Machine-learning estimates, not calculations

Calculations on a Cl_C-N_C pair in zinc-blende SiC with estimated DFT-HSE06 (remark: shallow levels aren't counted) yield a charge-state transition level (+4/+3) referenced to the VBM of 0.85 eV. With ML-DFT-HSE06, we obtain for a La_Hf-Li_Hf pair in hafnium oxide (HfO2) (space group Pca21) (remark: shallow levels aren't counted) a charge-state transition level (-1/-2) referenced to the VBM of 1.46 eV.